# Learned estimates of DFT results for materials that may not exist

[ML-r²SCAN] Cu2InSbO6 [#146]: 33 component of the elastic stiffness tensor in Voigt notation = 215 GPa
[ML-r²SCAN+rVV10 and r²SCAN] ZrGeTe3S [#2]: 33 component of the elastic stiffness tensor in Voigt notation = 45 GPa
[ML-r²SCAN+rVV10] SrPdSb [P21/c]: 33 component of the elastic stiffness tensor in Voigt notation = 94 GPa
[ML-r²SCAN] Ga2Te(CN)6 [#162]: 33 component of the elastic stiffness tensor in Voigt notation = 61 GPa
[ML-r²SCAN] MgZr3In2Au18 [#164]: 33 component of the elastic stiffness tensor in Voigt notation = 178 GPa
[ML-r²SCAN] BaMg2V4S7O6 [#146]: 33 component of the elastic stiffness tensor in Voigt notation = 58 GPa
[ML-r²SCAN] La3Sc2In40As15 [#44]: 33 component of the elastic stiffness tensor in Voigt notation = 79 GPa
[ML-r²SCAN] Ba4Mg3Ca2 [C2/m]: 33 component of the elastic stiffness tensor in Voigt notation = 24 GPa
[ML-r²SCAN] Y3Zn2 [#139]: 33 component of the elastic stiffness tensor in Voigt notation = 85 GPa
[ML-r²SCAN] Fe4Bi3Sb [I4/mmm]: 33 component of the elastic stiffness tensor in Voigt notation = 97 GPa
[ML-r²SCAN+rVV10] indium telluride chloride [#62]: 33 component of the elastic stiffness tensor in Voigt notation = 35 GPa
[ML-r²SCAN] CaCuZn2Mg [#44]: 33 component of the elastic stiffness tensor in Voigt notation = 84 GPa